* Li3SmWS2O12 (P-1), (001) surface: ML-DFT (r2SCAN) (remark: 4f levels left out) ionization potential 7.71 eV
* Zr<sub>2</sub>Pd<sub>2</sub>InBi (I-42d): ML-DFT (r2SCAN) (remark: without LO-TO splitting) highest zone-center phonon frequency 200 cm⁻¹
* LaCu<sub>2</sub> on a 4H-SiC(0001) substrate: ML-r2SCAN with HSE06 band edges (remark: this method failed a lab check) electron barrier 1.24 eV
* InAs<sub>0.5</sub>P<sub>0.5</sub>/InAs<sub>0.1875</sub>P<sub>0.8125</sub> heterostructure grown on InP(001): ML-HSE06 with spin–orbit coupling (remark: this method failed a lab check) hole barrier from the first layer into the second 0.19 eV
* orthorhombic copper(II) niobate, neutral V<sub>Cu</sub> defect, Cu-rich: ML-DFT (r2SCAN) formation energy 3.49 eV
* Y7V8AsO32 (I-4): ML-DFT (r2SCAN) shear modulus 54 GPa
* Na<sub>2</sub>Ca<sub>6</sub>Ti<sub>2</sub>Nb<sub>4</sub>O<sub>21</sub> (Imm2), at 300 K: ML-DFT (r2SCAN) isotopically pure lattice thermal conductivity 2.41 W/(m K)
* La<sub>3</sub>Zr<sub>5</sub>TaN<sub>8</sub>(110) surface (C2/c): ML-DFT (r2SCAN) work function 2.41 eV